Formula & Symmetry & Case & Functional & Remark & Result \\
\hline
amorphous As22Sb23Se55 & - & - & ML-r²SCAN with HSE06's shift & a learned potential made the glass; this method failed a lab check & estimated E_g (Tauc) 1.3 eV \\
Au & Fm-3m & dilute Ge solute & ML-DFT-r2SCAN & - & solution energy referenced to the solute's elemental chemical potential 0.6 eV \\